Predictions of a model fitted to DFT for possibly hypothetical materials

crystal; symmetry; system; theory; remark; result
In0.8125Ga0.1875As0.625Sb0.375/Ga0.75Al0.25Sb heterojunction, (001) orientation, at the in-plane lattice constant of InAs0.9375Sb0.0625; -; -; ML-HSE06 + spin-orbit coupling; this method failed a lab check; electron barrier from the first layer into the second 0.91 eV
CaY2Nb3; P4/mmm; -; ML-DFT-r2SCAN; -; plasma frequency 3.29 eV
Ba2InBAu2; P4/mmm; -; ML-DFT-PBEsol; -; phonon-limited resistivity at 300 K 40.2 μΩ cm
Y3Si5 in contact with β-Ga2O3(-201); -; -; ML-DFT-r2SCAN; -; interface energy -3.75 J/m²
Ti2MnNb; Fm-3m; (221) surface; ML-DFT-r2SCAN; -; work function 3.71 eV
HfSnBi; I4/mmm; -; ML-DFT-r2SCAN; -; bulk modulus 87 GPa
Zr3NbC2Sb2; R-3m; -; ML-DFT-r2SCAN; -; phonon-limited resistivity at 300 K 34.9 μΩ cm
ZnCo2Ir2O9; P-3m1; -; ML-r2SCAN+U; -; plasma frequency 1.43 eV
amorphous Zr37Sc35Ta21Mg7 oxide; -; -; ML-r2SCAN+rVV10; a learned potential made the glass; Young's modulus 129 GPa
Al2SbAs; I-42d; (100) surface, from the bulk band edges; ML-r2SCAN+rVV10; -; ionization energy 5.40 eV
amorphous Au81Sn19 oxide; -; -; ML-r2SCAN+rVV10; a learned potential made the glass; density 8.30 g/cm³
Os solute in Ni at 550 K; -; -; ML-DFT-r2SCAN; -; free energy of segregation to grain boundaries -0.15 eV